Estimates, from a fitted model

Columns: ML-estimated room-temperature thermal conductivity [W/m·K]; ML-estimated volume modulus [GPa]; ML-estimated Young's modulus [GPa]
Yb₂Dy₂Lu₂Si₆O₂₁ = 4.25 153 190
GaGe7Au3 [P21/m] = 15.3 91 71
Eu₃SbO₇ = 2.50 151 190
LiAsSeO = 2.11 29.4 40
LiY₀.₆₅Lu₀.₃₅F₄ = 4.31 84 90
Ca₄.₆Nd₀.₄P₃O₁₂F = 1.93 98 110
TlInTe₃ = 0.445 21.8 29
PtBiS = 8.5 102 90